# ML estimates for real and hypothetical materials (not first-principles results)

According to ML-r2SCAN, AuInTh (space group No. 216) has a CBM effective mass of 0.3 mₑ. At the ML-r2SCAN level, BBiMg2O6 (space group R-3) shows a CBM effective mass of 0.6 mₑ. According to ML-r2SCAN+rVV10, Ag6NbS8V (space group No. 115) has a CBM effective mass of 4 mₑ. At the ML-r2SCAN level, Ca8In6O17 (space group No. 12) shows a CBM effective mass of 0.4 mₑ. According to ML-r2SCAN+rVV10, La3AgGeSe7 (space group P63) has a CBM effective mass of 0.8 mₑ. According to ML-r2SCAN, K2Rb4Ni4Cl7F7 (space group C2/c) has a CBM effective mass of 28 mₑ. At the ML-r2SCAN+rVV10 level, H18O4Re16 (space group No. 14) shows a CBM effective mass of 2.4 mₑ. At the ML-r2SCAN level, CsNpO6Te (space group No. 74) shows a CBM effective mass of 3 mₑ. According to ML-r2SCAN, NaCa2IO6 (space group P21/c) has a CBM effective mass of 0.7 mₑ. At the ML-r2SCAN level, samarium stannate (space group No. 212) shows a CBM effective mass of 0.4 mₑ. At the ML-r2SCAN level, Al7O48TiW12 (space group No. 1) shows a CBM effective mass of 8 mₑ. At the ML-r2SCAN+rVV10 level, Cl2HfS2 (space group No. 2) shows a CBM effective mass of 2.3 mₑ.